Learned estimates of DFT results for known or invented materials (not calculations)

SrS2Ni3Pt3 (space group P4/mbm) / ML-r2SCAN meta-GGA / magnitude of the spin polarization at the Fermi level: 5 %